Estimates, from a fitted model

# ML-estimated C_11 [GPa]
TiC₀.₇₇₃₅N₀.₁₃₆₅ 506
Ba2NF 80
CuNi₆Sn₃ 228
PtAu 306
SiO 130
TeF₆ 15.1
Ge₇Mo₃ 299
Lu0.77Sc0.23FeO3 305
Ta₀.₇Ti₀.₃ 208
DyNi₂As₂C 231
Mg₀.₀₈Al₂Zn₀.₆₆₆Fe₀.₁₈Ni₀.₀₇₄O₄ 291
HoIr₂B₂C 342
Sr(NbS3)2 73
NbSCl₉ 14.9
TbZnGe 167
ordered Cs₀.₅Rb₀.₅Br 33.0
Al₀.₆Y₀.₄N 258
K₂NaTmCl₆ 40.8
Re₀.₇₈Fe₀.₂₂ 506
Ag₀.₅In₀.₅ 85
Ni3.04Al0.88Ta0.024Nb0.056 235
Sc₂Mn₃Se₆S₃ 92
Ga₀.₈₂Co₀.₁₈ 158
Rb2SeBr6 22.1